Surrogate-model predictions

ML-estimated r²SCAN+rVV10 predicts that Pna21 MgSiN2(100) with a Pmn21 Cu2MgSiSe4(110) overlayer has a work per unit area to separate the interface into two free surfaces of 0.9 J m⁻².

ML-estimated r²SCAN+rVV10 predicts that R-3c Ti2O3(0001) on Pnma BaI2(001) (remark: this method failed a lab check: work of separation) has a work per unit area to separate the interface into two free surfaces of 0.9 J m⁻².

ML-estimated r²SCAN+rVV10 gives I41/a ZrGeO4(001) with a Fm-3m LiBr(100) overlayer a work per unit area to separate the interface into two free surfaces of 0.4 J m⁻².

ML-estimated r²SCAN+rVV10 gives BeAl2O4(100) with a Sc(0001) overlayer (remark: this method failed a lab check: a work of adhesion's change between two substrates) a reversible work per unit area to separate the interface into two free surfaces of 2.6 J m⁻².

ML-estimated r²SCAN+rVV10 predicts that P63/mmc ScAl3C3(0001) on R-3m CuAlO2(11-20) has a work per unit area to separate the interface into two free surfaces of 1.6 J m⁻².

ML-estimated r²SCAN+rVV10 predicts that Pbcn V2C(010) with a P-3m1 SiTe2(0001) overlayer has a work per unit area to separate the interface into two free surfaces of 2.6 J m⁻².

ML-estimated r²SCAN+rVV10 gives Cmcm ScSi(001) on I4/mcm Ir3Si(110) a work per unit area to separate the interface into two free surfaces of 5 J m⁻².

ML-estimated r²SCAN+rVV10 predicts that Fd-3m LaRh2(110) with a Fd-3m LaNi2(110) overlayer has a work per unit area to separate the interface into two free surfaces of 3.7 J m⁻².

ML-estimated r²SCAN+rVV10 predicts that Pmmn Cu3Al(100) on P-3m1 La2O3(0001) (remark: this method failed a lab check: work of separation) has a work per unit area to separate the interface into two free surfaces of 1.1 J m⁻².

ML-estimated r²SCAN+rVV10 gives Ir(001) on MgO(110) (rock salt structure) (remark: this method failed a lab check: a work of adhesion's change between two substrates) a reversible work per unit area to separate the interface into two free surfaces of 2.1 J m⁻².

ML-estimated r²SCAN+rVV10 predicts that I4/mmm Hf3Te2(001) with a R32 Ni3Se2(10-11) overlayer has a work per unit area to separate the interface into two free surfaces of 0.4 J m⁻².

ML-estimated r²SCAN+rVV10 predicts that I-42d SiO2(110) on Pna21 CdP2(010) has a work per unit area to separate the interface into two free surfaces of 1.7 J m⁻².

ML-estimated r²SCAN+rVV10 gives Cmcm ZrSi(010) on I-4m2 KGa3(112) (remark: this method failed a lab check: work of separation) a work per unit area to separate the interface into two free surfaces of 1.7 J m⁻².

ML-estimated r²SCAN+rVV10 predicts that P63/mmc Tm(0001) with a Pm-3m YbIn(111) overlayer has a work per unit area to separate the interface into two free surfaces of 2.4 J m⁻².

ML-estimated r²SCAN+rVV10 predicts that R-3c TeO3(10-11) with a Pm-3m NbO(100) overlayer (remark: this method failed a lab check: work of separation) has a work per unit area to separate the interface into two free surfaces of 5.8 J m⁻².

ML-estimated r²SCAN+rVV10 predicts that R-3m LiCoO2(0001) with a P-3m1 Ba5Nb4O15(0001) overlayer has a work per unit area to separate the interface into two free surfaces of 2 J m⁻².

ML-estimated r²SCAN+rVV10 gives Pbcm PbO(100) with an I4/mcm Zr2Ni(110) overlayer (remark: this method failed a lab check: work of separation) a work per unit area to separate the interface into two free surfaces of 1.6 J m⁻².

ML-estimated r²SCAN+rVV10 predicts that Pbcn Rh2O3(100) with a P4/mmm CoPt(100) overlayer (remark: this method failed a lab check: work of separation) has a work per unit area to separate the interface into two free surfaces of 2.8 J m⁻².

ML-estimated r²SCAN+rVV10 predicts that P21/m PbTi3O7(101) with a Fm-3m PtIn2(111) overlayer (remark: this method failed a lab check: work of separation) has a work per unit area to separate the interface into two free surfaces of 0.6 J m⁻².

ML-estimated r²SCAN+rVV10 predicts that Cmcm ZrGe2(010) on Fddd Ag2SO4(011) (remark: this method failed a lab check: work of separation) has a work per unit area to separate the interface into two free surfaces of 1.7 J m⁻².

ML-estimated r²SCAN+rVV10 gives P6222 TaGe2(10-10) with a Fm-3m Ir(100) overlayer a work per unit area to separate the interface into two free surfaces of 4.7 J m⁻².

ML-estimated r²SCAN+rVV10 predicts that Cmc21 Si2N2O(010) with a P63/mmc C(0001) overlayer (remark: this method failed a lab check: work of separation) has a work per unit area to separate the interface into two free surfaces of 0.3 J m⁻².

ML-estimated r²SCAN+rVV10 predicts that F-43m CdSe(110) with a Pm-3m HoHg(110) overlayer (remark: this method failed a lab check: work of separation) has a work per unit area to separate the interface into two free surfaces of 1.5 J m⁻².

ML-estimated r²SCAN+rVV10 predicts that P6/mmm YCu5(0001) on I4/mmm WSi2(110) has a work per unit area to separate the interface into two free surfaces of 3.6 J m⁻².